Formula & Space group & Functional & Δn at 589 nm \\
\hline
Zn$_6$ThSr$_2$As$_2$S$_{15}$ & Cmc2$_1$ & ML-r2SCAN shifted to the HSE06 gap & 0.06 \\